In place of calculations or measurements, all entries below give a machine-learned model's estimate of what the named method would yield. Some random noise has been added.

Result for Mn at a site normally held by Hf directly beside P on the O sublattice in HfSiO4, ML-estimated HSE06 level, pair binding energy (neutral charge states, negative if unbound): 3.5 eV.
In this work, the association energy (energy released on pairing, with all species neutral) for the nearest-neighbour configuration of the W_Ge substitutional defect and Br occupying one Ge site in Ge at the ML-estimated HSE06 level is 1.9 eV.
For the relaxed film-substrate work of separation of the Co(0001)/N-ended MoN(11-20) (δ-MoN structure) boundary decorated with O at 0.33 monolayer coverage (remark: this method has passed no lab check, and failed one on pairs that react), ML-estimated r2SCAN+rVV10 yields 0.86 J/m2.
The bulk-to-interface segregation energy obtained with ML-estimated r2SCAN for HfGe2 on Si(110) with the Co interstitial at the interface (remark: an idealized interface) is -2.7 eV.
The table lists the ML-estimated HSE06 defect-pair binding energy (all species neutral, positive for attraction) for a defect pair in silicon with one Ta atom in place of a host Si atom next to one Fe atom in place of a host Si atom as 2.5 eV.
Evaluating the segregation energy (best interface site versus semiconductor bulk, negative values favour pile-up) for interstitial Na at the Si(001) face beneath a layer of Y2In (remark: an idealized interface) with ML-estimated r2SCAN gives -0.90 eV.
With ML-estimated r2SCAN, the relaxed adhesion energy (work per area to split the interface, minimized over which surface keeps the impurity) for a layer of Rh(111) on a substrate of ZrO2(-111) (baddeleyite structure) with 1.2e15 S atoms per square centimetre sandwiched between them (remark: not checked against measurements) is about 0.1 J/m².
For reference, the ML-estimated r2SCAN relaxed film-substrate work of separation for the interface between Cu(001) and TaN-ended ε-Fe2N-type Ta2N(-12-11) containing 6.9 atoms/nm² of H (remark: not checked against measurements) is about 2.10 J/m2.
The predicted binding energy (cost of moving the two defects far apart, all species neutral) for one In atom in place of a host Zn atom and one Mo atom in an interstitial position in adjacent positions in the ZnTe lattice, using ML-estimated HSE06, is 0.58 eV.
Our ML-estimated HSE06 estimate of the pair binding energy (neutral charge states, negative if unbound) for Na occupying one Ti site paired with a single Zr interstitial at nearest-neighbour distance in SrTiO3 (I4/mcm) is about 8.3 eV.
Method: ML-estimated r2SCAN; property: best-site segregation energy (interface minus semiconductor interior); structure: As at a site normally held by Si located at the Si(110)/LaIr2 boundary (remark: an idealized interface); value: -0.9 eV.
If you need the segregation energy for the Se-on-Si substitution at the junction of HfN and Si(001) (remark: an idealized interface), ML-estimated r2SCAN gives about -1.4 eV.
Method: ML-estimated HSE06; property: neutral complex binding energy; structure: the nearest-neighbour pair of one As atom in place of a host N atom and Te substituting for N in GaN; value: 0.3 eV.
